# A fitted model's guesses for possibly hypothetical materials

We ran ML-r2SCAN on Be and O on each other's sites in Be2Ge3O8 (space group C2/m) (charge: 0) and found that its energy to exchange two nearby atoms is 9.3 eV.
We ran ML-r2SCAN on Al and Co on each other's sites in CoAl6 (space group Cmcm) (charge: 0) and found that its energy to exchange two nearby atoms is 1.7 eV.
When In and Au on each other's sites in Au2ZrIn (space group Fm-3m) (charge: 0) is calculated with ML-r2SCAN, the energy to exchange two nearby atoms is 1.0 eV.
We ran ML-r2SCAN on Ca and V on each other's sites in CaV3Sb4 (space group Fmmm) (charge: 0) and found that its energy to exchange two nearby atoms is 1.9 eV.
We ran ML-r2SCAN on Sr and Y on each other's sites in Sr2Y2O5 (space group C2/m) (charge: 0) and found that its energy to exchange two nearby atoms is 0.9 eV.
When Bi and Mg on each other's sites in Mg5CBi2 (space group C2/c) (charge: 0) is calculated with ML-r2SCAN, the energy to exchange two nearby atoms is 2.9 eV.
When P and Te on each other's sites in Y16Si3Te4P2Ru3Se4 (space group Imm2) (charge: 0) is calculated with ML-r2SCAN, the energy to exchange two nearby atoms is 0.1 eV.
We ran ML-r2SCAN on Al and Pb on each other's sites in Hf7AlPt2Pb2 (space group I4/m) (charge: 0) and found that its energy to exchange two nearby atoms is 0.6 eV.
We ran ML-r2SCAN on Ti and Ga on each other's sites in Ti3InGa2 (space group P4/mmm) (charge: 0) and found that its energy to exchange two nearby atoms is 1.3 eV.
We ran ML-r2SCAN on Os and Si on each other's sites in Os3Si (space group P63/mmc) (charge: 0) and found that its energy to exchange two nearby atoms is 0.8 eV.
We ran ML-r²SCAN+rVV10 on Zn and Sn on each other's sites in ZnSnAs2 (space group I-42d) (charge: 0) and found that its energy to exchange two nearby atoms is 0.7 eV.
We ran ML-r2SCAN on Ni and Pt on each other's sites in La6Ni3Pt (space group P2_1/m) (charge: 0) and found that its energy to exchange two nearby atoms is 0.1 eV.
When Si and Ge on each other's sites in Si19Ge4 (space group P4_2/mnm) (charge: 0) is calculated with ML-r2SCAN, the energy to exchange two nearby atoms is -0.1 eV.
We ran ML-r2SCAN on Si and Ru on each other's sites in orthorhombic Ru2Si3 (charge: 0) and found that its energy to exchange two nearby atoms is 4.5 eV.
When Bi and Ba on each other's sites in BaBi2Ta2O9 (space group Cmc21) (charge: 0) is calculated with ML-r2SCAN, the energy to exchange two nearby atoms is 0.9 eV.
We ran ML-r2SCAN on Mn and Pd on each other's sites in Hf10Mn8AgPd (space group R-3m) (charge: 0) and found that its energy to exchange two nearby atoms is -0.1 eV.